Surrogate-model predictions

NiSi2 [Fm-3m], B migration by the vacancy mechanism, fluorite-type, on Ni's site, paired with a vacancy of Ni
functional: ML-predicted DFT-r2SCAN
migration barrier: 2.55 eV